Calculated results with some random noise added

When Cl replacing an O atom next to Ge on the Al site in alpha-Al2O3 (R-3c) is calculated with approximate HSE06 (remark: the host may rearrange around Cl_O(-1)), the binding energy for Cl_O(-1) + Ge_Al(-1) → Cl_O–Ge_Al(-2) is 2.18 eV.

We ran approximate HSE06 on Mn substituting for Ga adjacent to the F_N substitutional defect in wurtzite GaN and found that its Fermi-level-dependent binding energy at the valence band's top is -0.87 eV.

When substitutional Se on the Si site paired with a single Si vacancy at nearest-neighbour distance in silicon is calculated with approximate HSE06, the binding energy of the pair in charge state 0 is 2.15 eV.

When substitutional S on the P sublattice next to a H_i interstitial in cubic InP (F-43m) is calculated with approximate HSE06, the binding energy of the complex formed via S_P(+1) + H_i(-1) → S_P–H_i(0) is 0.75 eV.

When one N atom in place of a host S atom and substitutional F on the S site on neighbouring sites in bulk 2H-MoS2 is calculated with approximate HSE06, the E_B (neutral) is 1.42 eV.

When Al on Zr's site next to F on O's site in Hf0.5Zr0.5O2 in hafnia's polar orthorhombic form, with Hf and Zr in alternate (001) planes is calculated with approximate HSE06, the complex binding energy, Al_Zr(-1) + F_O(-1) → Al_Zr–F_O(-2) is 0.37 eV.

We ran approximate HSE06 on a nearest-neighbor pair of interstitial hydrogen and titanium in place of one aluminum atom in wurtzite AlN (P63mc) and found that its binding energy (positive if they attract) (Ti_Al(+1) + H_i(-1) → Ti_Al–H_i(0)) is 1.3 eV.

We ran approximate HSE06 on a complex of a nitrogen atom occupying an oxygen site and scandium substituting for hafnium in monoclinic HfO2 (remark: N_O–Sc_Hf(+4) has rearranged away from the named sites) and found that its defect-pair binding energy for N_O(+4) + Sc_Hf(0) → N_O–Sc_Hf(+4) is 1.52 eV.

We ran approximate HSE06 on the nearest-neighbour configuration of Ga on the Si sublattice and substitutional Mg on the Si site in α-quartz SiO2 and found that its complex binding energy for total charge -2 is 0.49 eV.

When the Be-on-Ga substitution and the Al_Ga substitutional defect side by side in β-Ga2O3 is calculated with approximate HSE06, the association energy for Al_Ga(0) + Be_Ga(0) → Al_Ga–Be_Ga(0) is -0.02 eV.

When one S atom in place of a host As atom and the V_In defect side by side in CuAu-I ordered InGaAs2 (an ordered alloy) is calculated with approximate HSE06 (remark: v_In can rearrange into a lower defect), the binding energy (positive if they attract) (S_As(+1) + v_In(-2) + e⁻ → S_As–v_In(-2)) is 0.92 eV.

We ran approximate HSE06 on the Al_Si-V_N complex in orthorhombic Si2N2O (remark: Al_Si–v_N can rearrange into a lower defect; v_N can rearrange into a lower defect) and found that its energy lowering upon pairing, Al_Si(-1) + v_N(+1) → Al_Si–v_N(0) is 1.8 eV.

We ran approximate HSE06 on substitutional phosphorus on the silicon sublattice paired with a carbon vacancy in 3C-SiC and found that its binding energy (positive if they attract) (P_Si(+1) + v_C(0) + e⁻ → P_Si–v_C(0)) is 0.98 eV.

When the Ga-on-Sn substitution paired with a single F atom replacing O at nearest-neighbour distance in rutile SnO2 is calculated with approximate HSE06, the binding energy associated with F_O(+1) + Ga_Sn(0) → F_O–Ga_Sn(+1) is 0.44 eV.

We ran approximate HSE06 on a vacancy on the O sublattice and a vacant Zr site on neighbouring sites in ZrSiO4 (I41/amd) (remark: the host may rearrange around v_O–v_Zr(+2); v_O–v_Zr(+2) may not be converged; the host may rearrange around v_Zr(0)) and found that its reaction energy gain for v_O(+2) + v_Zr(0) → v_O–v_Zr(+2) is 2.45 eV.

We ran approximate HSE06 on scandium substituting for zirconium paired with a fluorine atom at an interstitial site in monoclinic ZrO2 (remark: Sc_Zr–F_i(0) can rearrange into a lower defect; the host may rearrange around Sc_Zr–F_i(0); Sc_Zr–F_i can rearrange into a lower defect; the host may rearrange around F_i(0); F_i can rearrange into a lower defect) and found that its binding energy (positive if they attract) (between neutral defects) is 1.03 eV.

When Ga substituting for Cd paired with substitutional Ga on the Cd sublattice in zinc-blende CdTe is calculated with approximate HSE06, the charge-neutral pair binding energy is 0.47 eV.

When Sn on Ge's site next to Sn on Ge's site in diamond-cubic Ge (Fd-3m) is calculated with approximate HSE06, the charge-neutral pair binding energy is -0.4 eV.

When the P_Si substitutional defect as a nearest neighbour of the Ti_Si substitutional defect in β-Si3N4 (P63/m) is calculated with approximate HSE06 (remark: some electrons of P_Si–Ti_Si(-3) may be the host's own), the energy gain upon P_Si(-2) + Ti_Si(-1) → P_Si–Ti_Si(-3) is -0.18 eV.

We ran approximate HSE06 on the Si-on-Ga substitution directly beside the H_i defect in InGaZnO4 (P2/m) (an ordered alloy) and found that its binding energy, neutral complex from neutral partners is -0.6 eV.

When a vacancy of P next to interstitial H in zinc-blende GaP (F-43m) is calculated with approximate HSE06 (remark: v_P–H_i(-2) can rearrange into a lower defect; v_P–H_i can rearrange into a lower defect; v_P(-3) can rearrange into a lower defect; v_P can rearrange into a lower defect; a lower state of v_P(-3) may be missing), the pair binding energy for a Fermi level at the conduction band's bottom is 1.19 eV.

We ran approximate HSE06 on N on O's site next to a vacancy of O in MgO (Fm-3m) and found that its Fermi-level-dependent binding energy at mid-gap is 0.39 eV.

We ran approximate HSE06 on Al at a site normally held by La directly beside Zr at a site normally held by La in hexagonal La2O3 (P-3m1) and found that its energy released by the reaction Al_La(0) + Zr_La(+1) → Al_La–Zr_La(+1) is 0.57 eV.

We ran approximate HSE06 on the O_S-H_i complex in bulk 2H-WS2 and found that its binding energy of the neutral pair is 0.5 eV.